Rough figures, taken from calculations and perturbed at random

Nitrogen in place of one carbon atom paired with a vacant silicon site in 4H-SiC was studied in approximate HSE06 (remark: N_C–v_Si can rearrange into a lower defect; v_Si(-4) may not be converged; v_Si can rearrange into a lower defect), where its defect-pair binding energy for N_C(+1) + v_Si(-4) → N_C–v_Si(-3) equals 3.07 eV. Within approximate HSE06, the N_O-Ti_Hf complex in HfO2 in Pca21 is found to have a transition level for -3/-5 relative to the VBM of 6.01 eV. Within approximate HSE06, Mg on Hf's site next to a vacancy of O in Hf0.5Zr0.5O2 in hafnia's polar orthorhombic form, with Hf and Zr in alternate (001) planes is found to have a binding energy of the pair in charge state -1 of 0.68 eV. Within approximate HSE06, C at an O site next to N in place of one O atom in α-quartz SiO2 is found to have a binding energy (positive if they attract) (C_O(0) + N_O(0) → C_O–N_O(0)) of 2.92 eV.